Estimates for ideal, clean interfaces

ML-r2SCAN+rVV10 run on film of Fm3̄m HgPo(100) on P6₃/mmc Hf(101̄0) finished: work per unit area to separate the interface into two free surfaces = 2.9 J/m2
ML-r2SCAN+rVV10 run on ZnGa₂O₄(001)–Ag(111) interface (remark: this method failed a lab check: a work of adhesion's change between two substrates) finished: reversible work per unit area to separate the interface into two free surfaces = 1.07 J/m2